ML-r2SCAN+rVV10 predicts that Mg3 N1 Sb1 (space group Pm-3m) (T = 300 K) has a median vg of heat-carrying phonons of 3.22 km/s. ML-r²SCAN predicts that B5 F3 O7 Zn1 (space group Cmc2_1) (T = 300 K) has a median vg of heat-carrying phonons of 2.97 km/s. ML-r2SCAN+U predicts that Na6 O4 Pt1 (space group P6_3mc) (T = 300 K) has a median vg of heat-carrying phonons of 2.28 km/s. ML-r²SCAN gives Sr4In6O12Se (space group P21/m) (at 300 K) a median vg of heat-carrying phonons of 2.36 km/s. ML-r2SCAN+U gives Lu1 O8 P2 Ti1 (space group C222) (T = 300 K) a median vg of heat-carrying phonons of 3.12 km/s. ML-r²SCAN gives Na1 O2 Sm1 (space group I4_1/amd) (T = 300 K) a median vg of heat-carrying phonons of 2.96 km/s. ML-r²SCAN gives Nb1 O4 Tb1 (space group P2/c) (T = 300 K) a median vg of heat-carrying phonons of 2.98 km/s. ML-r2SCAN+rVV10 predicts that Ba6Hf5TiO18 (space group Pnnn) (at 300 K) has a median vg of heat-carrying phonons of 2.75 km/s. ML-r2SCAN+U predicts that B2 O3 (space group Ia-3) (T = 300 K) has a median vg of heat-carrying phonons of 2.88 km/s. ML-r²SCAN gives Ac1 Ga3 N4 (space group P3m1) (T = 300 K) a median vg of heat-carrying phonons of 2.66 km/s. ML-r²SCAN predicts that La(OH)2I (space group P21/m) (at 300 K) has a median vg of heat-carrying phonons of 1.96 km/s. ML-r²SCAN gives Eu1 S4 Y2 (space group I-42d) (T = 300 K) a median vg of heat-carrying phonons of 2.50 km/s. ML-r²SCAN predicts that Cr1 Gd4 O16 V3 (space group R3c) (T = 300 K) has a median vg of heat-carrying phonons of 2.55 km/s. ML-r²SCAN gives CaB2C6 (space group Fmm2) (at 300 K) a median vg of heat-carrying phonons of 7.00 km/s. ML-r²SCAN predicts that Cu1 Ga1 Nb2 O8 (space group C2/c) (T = 300 K) has a median vg of heat-carrying phonons of 3.30 km/s. ML-r²SCAN predicts that GSO (Gd2SiO5) (T = 300 K) has a median vg of heat-carrying phonons of 2.57 km/s.